Surrogate-model predictions

surrogate HSE06 run on β-Si3N4 [P63/m], C on Si's site next to Mg on Si's site (remark: shallow levels aren't counted) finished: transition level below conduction band (-1/-2) = 3.79 eV
ML-estimated HSE06 run on 2H-WS2, strontium-sodium pair (Sr_W–Na_W) (remark: shallow levels aren't counted) finished: transition level above valence band (0/-1) = 0.26 eV
ML-HSE06 run on theta-Al2O3, aluminum-sulfur pair (Al_i–S_O) (remark: shallow levels aren't counted) finished: transition level above valence band (+3/+1) = 4.54 eV
ML-estimated HSE06 run on β-Ga2O3 [C2/m], Be on Ga's site next to Sb on Ga's site finished: binding energy (positive if they attract) (Be_Ga(0) + Sb_Ga(+2) → Be_Ga–Sb_Ga(+2)) = 0.25 eV
ML-estimated HSE06 run on 4H-SiC, titanium-titanium pair (Ti_Si–Ti_Si) (remark: shallow levels aren't counted) finished: transition level above valence band (0/-1) = 2.85 eV
ML-estimated HSE06 run on monoclinic HfO2 [P2_1/c], lithium-cadmium pair (Li_i–Cd_Hf) finished: binding energy (positive if they attract) (Fermi level at the host's own trapped hole's level) = 0.17 eV
ML-HSE06 run on alpha-quartz GeO2, lithium-beryllium pair (Li_Ge–Be_Ge) (remark: shallow levels aren't counted) finished: transition level below conduction band (-4/-5) = 0.75 eV
ML-HSE06 run on 3C-GaP, sodium-silicon pair (Na_i–Si_P) finished: binding energy (positive if they attract) (between neutral defects) = 2.74 eV
ML-estimated HSE06 run on α-GaN, tin-hafnium pair (Sn_Ga–Hf_Ga) finished: binding energy (positive if they attract) (Hf_Ga(+1) + Sn_Ga(+1) → Hf_Ga–Sn_Ga(+2)) = -0.45 eV
ML-HSE06 run on wurtzite AlN [P6_3mc], molybdenum-hafnium pair (Mo_Al–Hf_Al) finished: binding energy (positive if they attract) (Hf_Al(+1) + Mo_Al(+1) → Hf_Al–Mo_Al(+2)) = -0.32 eV
ML-estimated HSE06 run on sinoite (Si2N2O), beryllium-carbon pair (Be_i–C_N) finished: binding energy (positive if they attract) (Fermi level at the conduction band's bottom) = 0.09 eV
surrogate HSE06 run on bixbyite In2O3 [Ia-3], copper-chlorine pair (Cu_In–Cl_O) finished: binding energy (positive if they attract) (Cl_O(+1) + Cu_In(-2) → Cl_O–Cu_In(-1)) = 1.64 eV
ML-HSE06 run on c-Si, tellurium-oxygen pair (Te_Si–O_Si) finished: binding energy (positive if they attract) (Fermi level at the valence band's top) = 1.15 eV
ML-HSE06 run on zinc-blende InP, vacancy-sodium pair (Vac_P–Na_In) finished: binding energy (positive if they attract) (between neutral defects) = 2.55 eV
surrogate HSE06 run on monoclinic ZrO2 [P21/c], P on O's site next to W on Zr's site finished: binding energy (positive if they attract) (between neutral defects) = 2.21 eV
ML-predicted HSE06 run on c-BN, magnesium-carbon pair (Mg_B–C_N) (remark: shallow levels aren't counted) finished: transition level above valence band (+2/+1) = 0.39 eV